Approximate values from a learned model for materials that may not exist (not first-principles results).

- fcc lead(111) grown on cubic strontium titanate (100): ML-r²SCAN+rVV10 (remark: this method failed a lab check) interfacial work of separation 0.60 J m⁻²